Estimates from a network trained on simulations (not simulated directly).

Calculations on the ruthenium aluminide (110)–rock salt-type titanium carbide (001) interface with ML-r2SCAN+rVV10 (remark: this method failed a lab check) yield an ideal work of separation (W_sep) of 3.29 J/m2.
With ML-r2SCAN+rVV10, we obtain for the titanium nitride (001)–MnP-type iridium monosilicide (011) interface (remark: this method failed a lab check) an ideal work of separation (W_sep) of 1.96 J/m2.
With ML-r2SCAN+rVV10, we obtain for Cu(001) on O-ended PdCoO2(0001) (delafossite structure) (remark: this method failed a lab check) an ideal work of separation (W_sep) of 2.95 J/m2.
With ML-r2SCAN+rVV10, we obtain for the platinum(001)–Li-terminated γ-LiAlO2-type lithium aluminate (101) interface (remark: this method failed a lab check) an ideal work of separation (W_sep) of 0.95 J/m2.
With ML-r2SCAN+rVV10, we obtain for the cobalt(0001)–Sn-terminated orthorhombic perovskite-type strontium stannate (010) interface (remark: this method failed a lab check) an ideal work of separation (W_sep) of 2.02 J/m2.
With ML-r2SCAN+rVV10, we obtain for the scandium trialuminide (111)–rock salt-type barium oxide (110) interface (remark: this method failed a lab check) an ideal work of separation (W_sep) of 1.41 J/m2.
Calculations on Pt(111) on TiC(110) (rock salt structure) with ML-r2SCAN+rVV10 (remark: this method failed a lab check) yield an ideal work of separation (W_sep) of 4.93 J/m2.
Calculations on the CuAu(101)–silica(110) (rutile type) interface with ML-r2SCAN+rVV10 (remark: this method failed a lab check) yield an ideal work of separation (W_sep) of 0.76 J/m2.
Calculations on the scandium(0001)–rock salt-type tantalum carbide (001) interface with ML-r2SCAN+rVV10 (remark: this method failed a lab check) yield an ideal work of separation (W_sep) of 3.35 J/m2.
With ML-r2SCAN+rVV10, we obtain for the palladium(001)–N-terminated ε-Fe2N-type ditantalum nitride (−12−11) interface (remark: this method failed a lab check) an ideal work of separation (W_sep) of 4.04 J/m2.
With ML-r2SCAN+rVV10, we obtain for the osmium(0001)–rhombohedral MoB2-type molybdenum diboride (10−14) interface (remark: this method failed a lab check) an ideal work of separation (W_sep) of 4.35 J/m2.
With ML-r2SCAN+rVV10, we obtain for Ta(110) on TiC(110) (rock salt structure) (remark: this method failed a lab check) an ideal work of separation (W_sep) of 5.56 J/m2.
Calculations on Pt3Sn(111) on MoO2(−101) (tugarinovite structure) with ML-r2SCAN+rVV10 (remark: this method failed a lab check) yield an ideal work of separation (W_sep) of 0.99 J/m2.
With ML-r2SCAN+rVV10, we obtain for Cu(111) on NaTaO3(120) (orthorhombic perovskite structure) (remark: this method failed a lab check) an ideal work of separation (W_sep) of 0.65 J/m2.
With ML-r2SCAN+rVV10, we obtain for the molybdenum(110)–rutile-type tin dioxide (101) interface (remark: this method failed a lab check) an ideal work of separation (W_sep) of 3.64 J/m2.
Calculations on the tin(100)–Ti-terminated 211 MAX-type Ti2AlN(0001) interface with ML-r2SCAN+rVV10 (remark: this method failed a lab check) yield an ideal work of separation (W_sep) of 3.44 J/m2.
With ML-r2SCAN+rVV10, we obtain for the lanthanum(111)–zircon-type yttrium orthovanadate (110) interface (remark: this method failed a lab check) an ideal work of separation (W_sep) of 1.75 J/m2.
Calculations on the copper(001)–Ti-terminated 211 MAX-type Ti2GaC(0001) interface with ML-r2SCAN+rVV10 (remark: this method failed a lab check) yield an ideal work of separation (W_sep) of 4.29 J/m2.
With ML-r2SCAN+rVV10, we obtain for AgMg(110) on MoO2(−101) (tugarinovite structure) (remark: this method failed a lab check) an ideal work of separation (W_sep) of 1.49 J/m2.
Calculations on Ru(0001) on Mo2C(101) (ζ-Fe2N structure) with ML-r2SCAN+rVV10 (remark: this method failed a lab check) yield an ideal work of separation (W_sep) of 4.55 J/m2.
Calculations on the CuAu(101)–olivine-type magnesium orthosilicate (100) interface with ML-r2SCAN+rVV10 (remark: this method failed a lab check) yield an ideal work of separation (W_sep) of 0.88 J/m2.
Calculations on the lithium(110)–rutile-type magnesium fluoride (110) interface with ML-r2SCAN+rVV10 (remark: this method failed a lab check) yield an ideal work of separation (W_sep) of 0.72 J/m2.
With ML-r2SCAN+rVV10, we obtain for Li(110) on InTaO4(−111) (wolframite structure) (remark: this method failed a lab check) an ideal work of separation (W_sep) of 2.05 J/m2.
With ML-r2SCAN+rVV10, we obtain for the ruthenium(0001)–anti-anatase-type dimolybdenum nitride (001) interface (remark: this method failed a lab check) an ideal work of separation (W_sep) of 4.22 J/m2.
With ML-r2SCAN+rVV10, we obtain for the thallium(0001)–orthorhombic perovskite-type yttrium orthoaluminate (010) interface (remark: this method failed a lab check) an ideal work of separation (W_sep) of 1.22 J/m2.
With ML-r2SCAN+rVV10, we obtain for the platinum(001)–TaN-terminated tantalum nitride (11−21) (ε-TaN type) interface (remark: this method failed a lab check) an ideal work of separation (W_sep) of 4.12 J/m2.
With ML-r2SCAN+rVV10, we obtain for the chromium(110)–FeSi-type rhodium silicide (001) interface (remark: this method failed a lab check) an ideal work of separation (W_sep) of 3.82 J/m2.
Calculations on the aluminum(001)–fluorite-type nickel disilicide (111) interface with ML-r2SCAN+rVV10 (remark: this method failed a lab check) yield an ideal work of separation (W_sep) of 2.00 J/m2.
Calculations on Cu(001) on Mo2C(110) (ζ-Fe2N structure) with ML-r2SCAN+rVV10 (remark: this method failed a lab check) yield an ideal work of separation (W_sep) of 3.47 J/m2.
Calculations on Al(111) on Pt-ended PtCoO2(0001) (delafossite structure) with ML-r2SCAN+rVV10 (remark: this method failed a lab check) yield an ideal work of separation (W_sep) of 5.53 J/m2.
With ML-r2SCAN+rVV10, we obtain for the zinc(0001)–γ-LiAlO2-type lithium aluminate (100) interface (remark: this method failed a lab check) an ideal work of separation (W_sep) of 0.40 J/m2.
Calculations on the antimony(0001)–rock salt-type barium oxide (110) interface with ML-r2SCAN+rVV10 (remark: this method failed a lab check) yield an ideal work of separation (W_sep) of 0.78 J/m2.